Estimates for ideal, clean interfaces

{"compound": "I41/a BaWO4(001) deposited on P4/nmm NdSF(001)", "method": "estimated r²SCAN+rVV10", "work of separation [J/m²]": 1}
{"compound": "Hf(0001)/TiSi(001) (FeB type) interface", "method": "estimated r²SCAN+rVV10", "remark": "this method has passed no lab check, and failed one on pairs that react", "work of separation [J/m²]": 3.4}
{"compound": "Pmmn Cu3Sn(100) deposited on Pm-3m Ni3Si(110)", "method": "estimated r²SCAN+rVV10", "work of separation [J/m²]": 3.6}
{"compound": "La(111)/Al2O3(100) (β-gallia structure) interface", "method": "estimated r²SCAN+rVV10", "remark": "this method failed a lab check: a work of adhesion's change between two substrates", "work of separation [J/m²]": 0.7}
{"compound": "P4/mmm FePt(001) on Pnma CsPbBr3(010)", "method": "estimated r²SCAN+rVV10", "remark": "this method failed a lab check: work of separation", "work of separation [J/m²]": 1.4}
{"compound": "Fm-3m Cu(100) on Pmn21 Cu2HgSiS4(010)", "method": "estimated r²SCAN+rVV10", "remark": "this method failed a lab check: work of separation", "work of separation [J/m²]": 1.2}
{"compound": "P42/mnm GeO2(110) on I-42d AgAlSe2(101)", "method": "estimated r²SCAN+rVV10", "work of separation [J/m²]": 1.2}
{"compound": "R-3m NaInSe2(01-12) deposited on F-43m BN(110)", "method": "estimated r²SCAN+rVV10", "work of separation [J/m²]": 0.3}
{"compound": "P4/mmm FePt(001) deposited on P4/mmm NbRu(111)", "method": "estimated r²SCAN+rVV10", "work of separation [J/m²]": 4.8}
{"compound": "P-6m2 NbN(10-11) deposited on R-3m RbDyO2(10-11)", "method": "estimated r²SCAN+rVV10", "remark": "this method failed a lab check: work of separation", "work of separation [J/m²]": 1.5}
{"compound": "P6222 TaGe2(0001) deposited on Pna21 ZnGeN2(010)", "method": "estimated r²SCAN+rVV10", "remark": "this method failed a lab check: work of separation", "work of separation [J/m²]": 2.3}
{"compound": "I4/mcm Co2B(110) deposited on Fm-3m Cs2ZrCl6(111)", "method": "estimated r²SCAN+rVV10", "remark": "this method failed a lab check: work of separation", "work of separation [J/m²]": 0.8}
{"compound": "F-43m CdS(111)A on F-43m InP(111)B", "method": "estimated r²SCAN+rVV10", "work of separation [J/m²]": 1.7}
{"compound": "I41md NbP(101) deposited on P63/mmc Ta2AlC(0001)", "method": "estimated r²SCAN+rVV10", "work of separation [J/m²]": 4.8}
{"compound": "I4/mmm NbPd3(101) deposited on P-3m1 CaMg2Bi2(10-11)", "method": "estimated r²SCAN+rVV10", "remark": "this method failed a lab check: work of separation", "work of separation [J/m²]": 2}
{"compound": "Pm-3m TiRu(100) on Fm-3m LaS(100)", "method": "estimated r²SCAN+rVV10", "work of separation [J/m²]": 2.6}